Crystal & Functional & Remark & CBO (second layer − the first layer) [eV] \\
\hline
β-Al1.5In0.5O3/β-Al0.5Ga1.5O3 on β-Al1.25Ga0.75O3(010) & an ML model of a dielectric-dependent hybrid+SOC & this method failed a lab check & -0.2 \\
Na0.5Ag0.5TaO3/La0.5Bi0.5InO3 on LSAT(001) & an ML model of a dielectric-dependent hybrid+SOC & this method failed a lab check & 0.9 \\